# Estimates from a network trained on simulations for known or invented materials (not calculations)

compound  space group  system  method  result
monolayer PdSe2 on WSi2(110)  -  -  ML-r2SCAN+rVV10  unrelaxed work of separation 2.38 J/m²
Al5Ge3Sb  P63/mcm  (10-10) surface  ML-r²SCAN  work function 4.47 eV
triclinic C15H15N3S  P-1  -  ML-r2SCAN+rVV10  hole mass 9.3 m_e
cubic Cr  Im-3m  dilute V impurity  ML-r²SCAN  heat of solution from its element 0.17 eV